Please note that all values here are machine-learned estimates of the indicated method's results, not actual calculations or measurements. Some random noise has been added.

Surrogate r2SCAN puts the segregation energy (negative when the best interface site is more stable than a site inside the semiconductor) for Sn occupying one Si site at the interface that Si(001) forms with Ta2Si (CuAl2 type) (remark: an idealized interface) at about 0.1 eV.
For the bulk-to-interface segregation energy for an interstitial Au atom located at the Si(001)/NbS boundary (remark: an idealized interface), the surrogate r2SCAN value is -2.4 eV.
With the surrogate r2SCAN functional, the segregation energy (negative when the best interface site is more stable than a site inside the semiconductor) for P occupying one Ge site at an interface site in the LaIr2 (relaxed from COD 2310884)/Ge(001) stack (remark: an idealized interface) works out to -1.8 eV.
According to surrogate r2SCAN, the segregation energy (best interface site versus semiconductor bulk, negative values favour pile-up) for Bi on the Si sublattice at the interface of Pd on Si(110) (remark: an idealized interface) equals about -1.52 eV.
The value we adopt for the surrogate r2SCAN segregation energy of C at a site normally held by Ge at the boundary between Ge(111) and a film of ZrSi (remark: an idealized interface) is -1.5 eV.
Note on a single H interstitial located at the Si3Ge(001)/amorphous HfO2 boundary (remark: an idealized interface; a learned potential made the glass): segregation energy (dopant energy at the best interface site minus that inside the semiconductor) with surrogate r2SCAN is -1.6 eV.
For reference, the surrogate r2SCAN segregation energy per dopant atom for the Zr interstitial placed at the Y3Si5-on-Ge(110) interface (remark: an idealized interface) is about -2.6 eV.
Going by surrogate r2SCAN, the energy of segregation (dopant at the optimal interface site minus dopant in the semiconductor) for interstitial S at the boundary between Si(001) and a film of Hf2Cu (remark: an idealized interface) should be -1.9 eV.
As for the V/Si(110) interface with the F_i defect (remark: an idealized interface), the bulk-to-interface transfer energy (dopant energy at the best interface site minus that in the semiconductor) with surrogate r2SCAN comes out at -1.2 eV.
Surrogate r2SCAN dopant segregation energy (best interface site relative to the semiconductor interior, negative if the interface is preferred) for a single Ge atom replacing Si placed at the BeAu-on-Si(111) interface (remark: an idealized interface): 0.29 eV.
We consider interstitial Ta sitting between the amorphous Sc0.9Hf0.1O1.55 film and the Si(001) surface (remark: an idealized interface; a learned potential made the glass), for which the surrogate r2SCAN segregation energy (best interface site versus semiconductor bulk, negative values favour pile-up) is 0.3 eV.
For the Ni2Si/SiGe(110) heterointerface hosting Al on a host lattice site (remark: an idealized interface), the surrogate r2SCAN dopant segregation energy is -0.92 eV.
The surrogate r2SCAN interfacial segregation energy for amorphous Dy2O3 on SiGe(001) with the Ni interstitial at the interface (remark: an idealized interface; a learned potential made the glass) is -0.3 eV.
With exchange and correlation described by surrogate r2SCAN, the best-site segregation energy (interface minus semiconductor interior) for an extra F atom between lattice sites located at the Si(110)/CaGe boundary (remark: an idealized interface) is -3.81 eV.
In this work, the dopant segregation energy (best interface site relative to the semiconductor interior, negative if the interface is preferred) for the Te-on-Si substitution where ScB2 meets Si(001) (remark: an idealized interface) at the surrogate r2SCAN level is -1.9 eV.
We consider Zn at a site normally held by Ge in the interfacial region of ZrGe/Ge(111) (remark: an idealized interface), for which the surrogate r2SCAN segregation energy (negative when the best interface site is more stable than a site inside the semiconductor) is about -1.2 eV.
Density functional theory with surrogate r2SCAN puts the segregation energy (dopant energy at the best interface site minus that inside the semiconductor) for the P_Si substitutional defect at the plane of contact between amorphous Ga2O3 and Si3Ge(001) (remark: an idealized interface; a learned potential made the glass) at about -0.7 eV.
Surrogate r2SCAN segregation energy (dopant energy at the best interface site minus that inside the semiconductor) for substitutional As on the Si site at the boundary between SiGe(110) and a film of Ni2Si (remark: an idealized interface): -0.6 eV.
